# A fitted model's guesses

Calculations on rhombohedral ZnGaAsS in R3m, rhombohedral with ML-HSE06+D3 yield an estimated band gap of 1.94 eV. With ML-DD-r²SCANH with spin-orbit coupling, we obtain for orthorhombic Rb2CdI4 in Cmce, orthorhombic an estimated band gap of 4.53 eV. With ML-HSE06 hybrid DFT, we obtain for triclinic TlNpSn2Cl8 in P-1, triclinic an estimated band gap of 3.29 eV. Calculations on monoclinic Ag2MgSn2F8 in C2, monoclinic with ML-HSE06 hybrid DFT yield an estimated band gap of 3.80 eV.